Note: every value here is a machine-learned estimate of the named method's result; none was calculated or measured. Some random noise has been added.

For a single Sr atom replacing Zn directly beside the Fe interstitial in zinc-blende ZnSe, the pair dissociation energy (energy needed to split the neutral pair into isolated neutral defects) at the estimated HSE06 level of theory is 1.1 eV.
Q: What is the estimated HSE06 neutral-pair binding energy (positive when the pair is more stable than its separate neutral parts) for the 1NN complex of the F-on-P substitution with As substituting for In in zinc-blende InP? A: 1.7 eV.
Next is Fe at a site normally held by Al directly beside an interstitial Li atom in AlN (P63mc) (remark: all defects neutral), where estimated HSE06 puts the pair binding energy at about 1.0 eV.
The estimated HSE06 pair stabilization energy (energy saved by combining two neutral defects into a neutral complex) for the W_i defect adjacent to Cr at an interstitial site in GaAs (F-43m) is about 1.64 eV.
For a vacancy left by a missing O atom in the first coordination shell of a single La atom replacing In in In2O3, estimated HSE06 gives the pair dissociation energy (energy needed to split the neutral pair into isolated neutral defects) as 0.7 eV.
The short answer is that the estimated HSE06 neutral-pair binding energy for a single N atom replacing P with a single Re atom replacing Ga as its nearest neighbour in zinc-blende GaP is about 0.98 eV.
Modelling the product of an extra Ru atom between lattice sites falling into a single N vacancy in Si2N2O with estimated HSE06, one finds that the pair dissociation energy (energy needed to split the neutral pair into isolated neutral defects) is 6.11 eV.
Result for the defect formed when the In monovacancy captures Cu at an interstitial site in bixbyite In2O3, estimated HSE06 level, defect-pair binding energy (all species neutral, positive for attraction): 5.5 eV.
In the estimated HSE06 description of substitutional Fe on the Mo site directly beside one Ti atom adsorbed on the sheet in monolayer MoS2, the complex binding energy (sum of the two neutral formation energies minus that of the neutral pair) is 3.51 eV.
